Approximate values from a learned model for known or invented materials:

* zirconium monogermanide (Pm-3m), migration of the Ge interstitial, path: the easiest: ML-r²SCAN on a learned potential's paths migration barrier 0.19 eV
* Li8SbNb7O24 (R3), migration of the Li interstitial, ion charge: 1, path: the easiest: ML-HSE06 on a learned potential's paths migration barrier 0.85 eV
* nickel disulphide (Pa-3), S vacancy migration, path: the easiest: ML-HSE06 on a learned potential's paths migration barrier 2.09 eV
* magnesium silicide Mg3Si2 (P43212), Mg vacancy migration, path: the easiest: ML-r²SCAN on a learned potential's paths migration barrier 0.34 eV
* ordered Cd0.5Zn0.5Te (P-3m1), migration of the Te interstitial, path: the easiest: ML-HSE06 on a learned potential's paths migration barrier 0.30 eV
* TbGa2 (P6/mmm), Ga migration by the interstitial mechanism, path: the easiest: ML-r²SCAN on a learned potential's paths migration barrier 0.36 eV
* CaP4O9 (P4/n), Ca vacancy migration, ion charge: 2, path: the easiest: ML-r²SCAN+U on a learned potential's paths migration barrier 3.17 eV
* titanium iridium carbide Ti3IrC2 (P63/mmc), Ir vacancy migration, path: the easiest: ML-r²SCAN on a learned potential's paths migration barrier 2.31 eV
* TiFe3 intermetallic (I4/mmm), migration of the Fe interstitial, path: the easiest: ML-r²SCAN on a learned potential's paths migration barrier 0.31 eV
* LaCO (C2/m), O vacancy migration, ion charge: -2, path: the easiest: ML-r²SCAN on a learned potential's paths migration barrier 0.55 eV
* manganese iron selenide MnFe2Se4 (C2/m), migration of the Se interstitial, path: the easiest: ML-r²SCAN on a learned potential's paths migration barrier 0.37 eV
* ZnSiGeN4 (Cmc21), migration of the Zn interstitial, ion charge: 2, path: the easiest: ML-HSE06 on a learned potential's paths migration barrier 0.60 eV